## La4AlP5 (lanthanum aluminum phosphide) [C2221]
ML-r²SCAN results
G: 40.8 GPa

## La10Al10Cu3Mo2 [Pm]
ML-r²SCAN results
G: 29.1 GPa

## SnP7 (tin phosphide) [P21/c]
ML-r²SCAN results
G: 21.1 GPa

## Y2Cu5Bi [Cmcm]
ML-r²SCAN results
G: 34.0 GPa